These notes report only estimates from a machine-learned model of what the named methods would give, not calculations or measurements. Some random noise has been added.

Note that the ML-estimated HSE06 pair binding energy (neutral defects, isolated defects minus complex) for Cd on Si's site next to interstitial Fe in 4H-SiC (P63mc) is 3.4 eV.
According to ML-estimated r2SCAN, the dopant segregation energy (best interface site relative to the semiconductor interior, negative if the interface is preferred) for a single Bi atom replacing Ge at the interface of W (bcc) on Ge(111) (remark: an idealized interface) equals -1.15 eV.
ML-estimated r2SCAN puts the segregation energy (dopant energy at the best interface site minus that inside the semiconductor) for a single Li interstitial at the interface of Al (fcc) on SiGe(001) (remark: an idealized interface) at -0.6 eV.
Going by ML-estimated r2SCAN, the relaxed work of separation for the interface between Pb(111) and Al-terminated Ti₂AlC(0001) (211 MAX type) containing P impurities at 2.8e14 cm⁻² (remark: not checked against measurements) should be 0.5 J/m^2.
If you need the work of separation (relaxed, with the impurity staying on whichever surface gives the lower energy) for the Ti(0001)/AlF₃(101̄0) (rhombohedral trifluoride type) interface with 5.0 F atoms per square nanometre (remark: this method failed a lab check: a work of adhesion's change between two substrates), ML-estimated r2SCAN+rVV10 gives 1.17 J/m^2.
ML-estimated r2SCAN+rVV10 separation energy per unit area (after relaxation, impurity kept on the side that minimizes the energy) for an interface holding B at a dose of 1.1e15 cm^-2 between Ta(110) and AlF₃(101̄0) (rhombohedral trifluoride type) (remark: this method failed a lab check: a work of adhesion's change between two substrates): 0.44 J/m^2.
Here the impurity-modified work of separation for the Cu(001)-on-Ta₃N₅(110) (pseudobrookite type) interface carrying 6.2e14 atoms/cm² of S (remark: this method failed its lab check) is given by ML-estimated r2SCAN+rVV10 as 0.60 J/m^2.
The ML-estimated HSE06 data give the binding energy E_b for neutral defects (positive means attraction) for the As(Mo)-Ti(Mo) complex in 2H-MoS2 as about 0.19 eV.
For Ir(111) bonded to GaN(101̄0) (wurtzite type) with 1.2e15 atoms/cm² of Cl in between (remark: this method failed its lab check), we find the ML-estimated r2SCAN+rVV10 relaxed work of separation (cost per unit area of detaching the film, with the impurity on the more favourable face) to be 1.39 J/m^2.
This section concerns an interface between Pt₂Si and Si(111) containing P at a site normally held by Si (remark: an idealized interface), whose best-site segregation energy (interface minus semiconductor interior) in ML-estimated r2SCAN is -0.4 eV.
The ML-estimated HSE06 binding energy (drop in energy from two distant neutral defects to one neutral pair) for the nearest-neighbour pair of the Cu adatom and Na occupying one W site in monolayer WSe₂ is 1.8 eV.
If you need the segregation energy (energy change on moving the dopant from inside the semiconductor to its most stable interface site) for the O interstitial at the buried interface of NbSi₂-covered SiGe(001) (remark: an idealized interface), ML-estimated r2SCAN gives -1.8 eV.
Result for Ru(0001)/B-terminated NbB₂(0001) (aluminium diboride type) with N at a dose of 3.4e14 cm^-2 between film and substrate (remark: this method has passed no lab check, and failed one on pairs that react), ML-estimated r2SCAN+rVV10 level, relaxed interfacial work of separation: 3.6 J/m^2.
